Estimates for ideal, clean interfaces

surrogate r²SCAN+rVV10 run on Pc Ag2ZnSiS4(010) on P63/mmc TlInS2(0001) finished: work of separation per unit area = 0.35 J/m2